{"compound": "FeMn₆Ni₂Pt₂V", "space_group": "No. 146", "method": "ML-r²SCAN", "electrical resistivity times electron mean free path (ρ·λ) for transport along the best axis [×10⁻¹⁶ Ω m²]": 19.4}
{"compound": "Sr2Ir2GaSe3", "space_group": "Cm", "method": "ML-r²SCAN", "electrical resistivity times electron mean free path (ρ·λ) for transport along the best axis [×10⁻¹⁶ Ω m²]": 15.1}
{"compound": "Cu₂Ni₈Rh", "space_group": "No. 12", "method": "ML-r²SCAN", "electrical resistivity times electron mean free path (ρ·λ) for transport along the best axis [×10⁻¹⁶ Ω m²]": 8.3}
{"compound": "Ca₂Er₂OSi₂", "space_group": "No. 139", "method": "ML-r²SCAN", "electrical resistivity times electron mean free path (ρ·λ) for transport along the best axis [×10⁻¹⁶ Ω m²]": 108}
{"compound": "MgPt₁₀Y", "space_group": "No. 47", "method": "ML-r²SCAN", "electrical resistivity times electron mean free path (ρ·λ) for transport along the best axis [×10⁻¹⁶ Ω m²]": 8.1}
{"compound": "Ni2Pt5Rh5", "space_group": "P-62m", "method": "ML-r²SCAN", "electrical resistivity times electron mean free path (ρ·λ) for transport along the best axis [×10⁻¹⁶ Ω m²]": 7.1}
{"compound": "AgAuCuMg", "space_group": "No. 129", "method": "ML-r²SCAN", "electrical resistivity times electron mean free path (ρ·λ) for transport along the best axis [×10⁻¹⁶ Ω m²]": 9.2}
{"compound": "C₇Mo₄Ta₂W₆", "space_group": "No. 36", "method": "ML-r²SCAN", "electrical resistivity times electron mean free path (ρ·λ) for transport along the best axis [×10⁻¹⁶ Ω m²]": 14.2}